Surrogate-model predictions

| Crystal | Method | Remark | W$_{sep}$ [J/m2] |
|---|---|---|---|
| Ni$_{3}$Sn$_{4}$(20-1) grown on BaTe$_{2}$(112) | surrogate r2SCAN+rVV10 | this method failed a lab check: work of separation | 1.01 |
| HfSiS(001) grown on triclinic HfZrO$_{4}$(101) [baddeleyite (-101)] | surrogate r2SCAN+rVV10 | this method failed a lab check: work of separation | 0.97 |
| Mo(110)/PtCoO$_{2}$(11−20) interface | surrogate r2SCAN+rVV10 | this method has passed no lab check, and failed one on pairs that react | 3.88 |
| P63/mmc Be(0001) on I-42d SiO2(101) | surrogate r2SCAN+rVV10 | this method failed a lab check: work of separation | 2.05 |
| K$_{2}$PdCl$_{6}$(111) grown on hexagonal MoS$_{2}$(0001) | surrogate r2SCAN+rVV10 | - | 0.24 |
| ZrTe(10-10) grown on TaB(111) | surrogate r2SCAN+rVV10 | - | 1.39 |
| CoSi$_{2}$(111) grown on PbTe(100) | surrogate r2SCAN+rVV10 | this method failed a lab check: work of separation | 1.06 |
| Ta(110) grown on CaTi$_{2}$O$_{4}$(010) | surrogate r2SCAN+rVV10 | - | 3.03 |
| ZrRu(110) grown on Pt$_{2}$Ge$_{3}$(100) | surrogate r2SCAN+rVV10 | - | 3.51 |
| Pm-3m VTc(110) on Ia-3 Ho2O3(110) | surrogate r2SCAN+rVV10 | this method failed a lab check: work of separation | 1.99 |
| TiC(100) grown on CaIr$_{2}$P$_{2}$(10-10) | surrogate r2SCAN+rVV10 | this method failed a lab check: work of separation | 1.71 |
| Mg(0001)/quartz-type SiO$_{2}$(0001) interface | surrogate r2SCAN+rVV10 | this method failed a lab check: a work of adhesion's change between two substrates | 0.19 |